Machine-learning estimates, not calculations

## P63/mmc Mo2GaC(0001) on Amm2 BaTiO3(100)
ML-estimated r²SCAN+rVV10 results
remark: this method failed a lab check: work of separation
work of separation: 2.7 J/m^2

## CuPN₂(101) (I4̄2d) grown on CaS(100) (Fm3̄m)
ML-estimated r²SCAN+rVV10 results
work of separation: 1.3 J/m^2

## Cmcm HfGe2(010) on Cmcm ZrSi2(001)
ML-estimated r²SCAN+rVV10 results
work of separation: 2.6 J/m^2

## ZnF₂(100) (P4₂/mnm) grown on ZnSnP₂(110) (I4̄2d)
ML-estimated r²SCAN+rVV10 results
work of separation: 0.8 J/m^2

## MgAu(111) (Pm3̄m) grown on NbIr₃(100) (Pm3̄m)
ML-estimated r²SCAN+rVV10 results
work of separation: 3.5 J/m^2

## NiBr₂(0001) (R3̄m) grown on Ag₂O₃(010) (Fdd2)
ML-estimated r²SCAN+rVV10 results
work of separation: 0.4 J/m^2

## Cmcm ZrSi(010) on P4/nmm BiOI(001)
ML-estimated r²SCAN+rVV10 results
remark: this method failed a lab check: work of separation
work of separation: 0.2 J/m^2

## Nb₂GaC(0001) (P6₃/mmc) grown on CaSnO₃(011̄2) (R3̄)
ML-estimated r²SCAN+rVV10 results
remark: this method failed a lab check: work of separation
work of separation: 2.8 J/m^2

## Pm-3m ErMg(100) on P63/mmc Nb4AlC3(0001)
ML-estimated r²SCAN+rVV10 results
work of separation: 3.1 J/m^2

## Pt₃Ge(101) (I4/mcm) grown on ZnSe(110) (F4̄3m)
ML-estimated r²SCAN+rVV10 results
remark: this method failed a lab check: work of separation
work of separation: 1.2 J/m^2

## Cu(111) (Fm3̄m) grown on NdHg(100) (Pm3̄m)
ML-estimated r²SCAN+rVV10 results
work of separation: 2.5 J/m^2

## Ti₅Si₃(101̄1) (P6₃/mcm) grown on K₂Pt(110) (Fm3̄m)
ML-estimated r²SCAN+rVV10 results
remark: this method failed a lab check: work of separation
work of separation: 1.7 J/m^2

## Sr(111) on a BaF₂(110) substrate
ML-estimated r²SCAN+rVV10 results
remark: this method failed a lab check: a work of adhesion's change between two substrates
work of separation: 0.5 J/m^2

## Pd₂B(101) (Pnnm) grown on Ta(110) (Im3̄m)
ML-estimated r²SCAN+rVV10 results
work of separation: 4.6 J/m^2

## MoP(0001) (P6̄m2) grown on Pt₂Ge(101̄0) (P6̄2m)
ML-estimated r²SCAN+rVV10 results
work of separation: 4.4 J/m^2

## MgAu(110) (Pm3̄m) grown on Au(111) (Fm3̄m)
ML-estimated r²SCAN+rVV10 results
work of separation: 2.2 J/m^2

## P-6m2 WN(10-12) on Cmcm DyCl3(010)
ML-estimated r²SCAN+rVV10 results
remark: this method failed a lab check: work of separation
work of separation: 0.9 J/m^2

## NbGa₃(101) (I4/mmm) grown on ZrS₂(0001) (P3̄m1)
ML-estimated r²SCAN+rVV10 results
remark: this method failed a lab check: work of separation
work of separation: 0.8 J/m^2

## LiGa(100) (Fd3̄m) grown on V₃B₄(110) (Immm)
ML-estimated r²SCAN+rVV10 results
work of separation: 2.8 J/m^2

## P63/mmc Tc(10-11) on C2/m HgCdO2(11-1)
ML-estimated r²SCAN+rVV10 results
remark: this method failed a lab check: work of separation
work of separation: 2.9 J/m^2

## ZnO(101̄0) (P6₃mc) grown on Nb₂O₅(111) (C2/c)
ML-estimated r²SCAN+rVV10 results
work of separation: 1.1 J/m^2

## Cmcm FeAl6(100) on P42/mnm IrO2(100)
ML-estimated r²SCAN+rVV10 results
work of separation: 4.7 J/m^2

## Ge₂As₂Te₅(0001) (P3̄m1) grown on KN₃(100) (I4/mcm)
ML-estimated r²SCAN+rVV10 results
work of separation: 0.2 J/m^2

## MgGeN₂(100) (Pna2₁) grown on ZnSiO₃(110) (C2/c)
ML-estimated r²SCAN+rVV10 results
work of separation: 1.6 J/m^2